{"compound": "V2Co2O7", "space_group": "Cc, No. 9", "method": "ML-r2SCAN+rVV10", "energy of formation [eV per atom]": -2.06}
{"compound": "NbScS4", "space_group": "P2/m, No. 10", "method": "ML-r2SCAN+rVV10", "energy of formation [eV per atom]": -1.48}
{"compound": "GaCu2Sr2O6", "space_group": "C2/m, No. 12", "method": "ML-r2SCAN", "energy of formation [eV per atom]": -1.86}
{"compound": "RhGaSe3", "space_group": "Pnma, No. 62", "method": "ML-r2SCAN", "energy of formation [eV per atom]": -0.63}
{"compound": "VY2La6B7O24", "space_group": "P21212, No. 18", "method": "ML-r2SCAN", "energy of formation [eV per atom]": -3.35}
{"compound": "LaSb3S6", "space_group": "R3, No. 146", "method": "ML-r2SCAN+rVV10", "energy of formation [eV per atom]": -0.78}
{"compound": "MgHgIn4Se8", "space_group": "F-43m", "method": "ML-r2SCAN+rVV10", "energy of formation [eV per atom]": -0.73}
{"compound": "FeIn12O20", "space_group": "I23, No. 197", "method": "ML-r2SCAN", "energy of formation [eV per atom]": -1.71}
{"compound": "AlNb2O4", "space_group": "Pbcn, No. 60", "method": "ML-r2SCAN+U", "energy of formation [eV per atom]": -2.74}
{"compound": "C9H13NO2S", "space_group": "Pm, No. 6", "method": "ML-r2SCAN", "energy of formation [eV per atom]": -0.21}
{"compound": "HfLi3RbS4", "space_group": "P21/m, No. 11", "method": "ML-HSEsol", "energy of formation [eV per atom]": -1.56}
{"compound": "Al8Au4SrSi", "space_group": "P4mm, No. 99", "method": "ML-r2SCAN", "energy of formation [eV per atom]": -0.54}
{"compound": "Sn6Co4Sm", "space_group": "I-42m, No. 121", "method": "ML-r2SCAN", "energy of formation [eV per atom]": -0.14}
{"compound": "SnInThSb", "space_group": "P21/m, No. 11", "method": "ML-r2SCAN", "energy of formation [eV per atom]": -0.55}
{"compound": "Ba3Zn9Ni10Pt17", "space_group": "Cmcm", "method": "ML-r2SCAN", "energy of formation [eV per atom]": -0.44}
{"compound": "AuNi2Mg8", "space_group": "C2/m, No. 12", "method": "ML-r2SCAN", "energy of formation [eV per atom]": -0.15}